These calculated values have been blurred a little, so none is exact.

System: N_P at the In₀.₅Al₀.₅P/In₀.₅Ga₀.₅P(001) interface (1.55×10¹⁴ cm⁻²); functional: approximate r2SCAN; site energy when replacing phosphorus in the interior of In₀.₅Ga₀.₅P, with the main interface site taken as zero: 0.68 eV.
The table lists the approximate r2SCAN site energy when replacing germanium in the interior of Si₀.₂₅Ge₀.₇₅, with the main interface site taken as zero for Zn substituting for Ge or Si at the interface of Ge grown on Si₀.₂₅Ge₀.₇₅(001) (1.59×10¹⁴ cm⁻²) (remark: the alloy is an ordered stand-in) as about 0.2 eV.
When the copper interstitial at the interface between In₀.₅Al₀.₅P and the In₀.₅Ga₀.₅P(001) substrate (1.55×10¹⁴ cm⁻²) is treated with approximate r2SCAN, the ΔE (interstitial in In₀.₅Al₀.₅P interior minus main interface site) is -0.02 eV.
In approximate r2SCAN, the substitutional impurity energy on the gallium site in the second atomic plane of Al₀.₂₅Ga₀.₇₅As, referenced to the principal interface site associated with B incorporated on Al or Ga sites at the Al₀.₂₅Ga₀.₇₅As/GaAs(001) heterojunction interface (1.56×10¹⁴ cm⁻²) is 0.0 eV.
The predicted energy change on moving the impurity from the main interface site to a substitutional site in the third atomic layer of Si for a substitutional Be impurity (Ge or Si site) at the Si₀.₇₅Ge₀.₂₅-on-Si(001) interface (1.69×10¹⁴ cm⁻²) (remark: the alloy is an ordered stand-in), using approximate r2SCAN, is about 0.28 eV.
System: Ga incorporated on Al or In sites at the In₀.₅Al₀.₅As/InP(001) heterojunction interface (1.43×10¹⁴ cm⁻²); functional: approximate HSE06; site energy when replacing aluminum in the interior of In₀.₅Al₀.₅As, with the main interface site taken as zero: 0.1 eV.
For Br in an interfacial interstitial site of the Ge-on-Si(110) heterostructure (1.59×10¹⁴ cm⁻²) (remark: another sort of site lies lower), the approximate r2SCAN interstitial site energy in the bulk-like region of Ge, referenced to the main interfacial site is about 0.03 eV.
In approximate HSE06, the interstitial site energy in the bulk-like region of Si, referenced to the main interfacial site associated with the Si₀.₅Ge₀.₅/Si(111) interface containing H interstitials (1.95×10¹⁴ cm⁻²) (remark: the alloy is an ordered stand-in) is about 0.0 eV.
As for lead replacing germanium or silicon at the interface of Si₀.₅Ge₀.₅ grown on (001)-oriented germanium (1.55×10¹⁴ cm⁻²) (remark: the alloy is an ordered stand-in), the energy change on moving the impurity from the main interface site to a substitutional site in the third atomic layer of Ge with approximate r2SCAN comes out at 0.0 eV.
The table lists the approximate r2SCAN substitutional impurity energy on the aluminum site in the second atomic plane of AlN, referenced to the principal interface site for B incorporated on Al or Ga sites at the AlN/GaN(0001) heterojunction interface (2.85×10¹⁴ cm⁻²) as about 0.16 eV.
